Sr3CaS4 in #123
functional: ML-r2SCAN meta-GGA
E_form: -2.45 eV atom⁻¹

ScCu7 in #139
functional: ML-r2SCAN meta-GGA
E_form: -0.06 eV atom⁻¹

Pt(111) (Fm-3m)/SrSe(100) (Fm-3m) junction
functional: ML-r²SCAN+rVV10
remark: this method failed a lab check
work of separation: 1.41 J m⁻²

GaP in P63mc, Mg on Ga's site, in the growth that favours it most
functional: ML-r²SCAN with HSE06 band edges
remark: further charges may be stable
defect formation energy with EF halfway between the VBM and CBM: 0.28 eV

MgFe2(PO4)2(OH)2 in #2
functional: ML-r²SCAN+U
effective mass (holes): 6.8 m_e

Au(111)–ML α-In2Se3 (octahedral In down) interface
functional: ML-r²SCAN+rVV10
work of adhesion W_adh for rigid separation: 0.72 J m⁻²

SrZrO3 in #62, migration of the O vacancy, ion charge: -2, path: the easiest
functional: ML-HSE06 on a learned potential's paths
E_mig: 0.58 eV

PaP2O6F2 (10-13) in #164
functional: ML-r2SCAN meta-GGA
IP: 4.74 eV